ML estimates for known or invented materials (not first-principles results).

When Bi$_{4}$MoReSc$_{12}$ (P-62m) is calculated with ML-r2SCAN+rVV10, the rigidity modulus is 43.0 GPa.
When an I4$_{1}$/amd Sn (100)/Pnma Sr$_{3}$SiO (100) junction is calculated with ML-r2SCAN+rVV10 (remark: this method failed a lab check), the work of separation per unit area is 1.28 J/m².
We ran ML-r2SCAN on a learned potential's paths on N migration by the vacancy mechanism in BaW3N6 (P63/mcm) (path: the easiest) and found that its migration energy is 1.43 eV.
When an amorphous SiO$_{2}$/HfO$_{2}$ stack with a layer of gallium oxide is calculated with ML-DFT-r2SCAN (remark: a learned potential made the glass; this method failed a lab check; the HfO2 is largely crystalline), the change in threshold voltage is 0.134 V.